# ML estimates (not calculations)

Formula & Symmetry & System & Functional & E$_{vac}$ − E$_{VBM}$ [eV] \\
\hline
HgAc$_{2}$O$_{4}$ & C2/m & (001) facet & ML-r2SCAN & 5.48 \\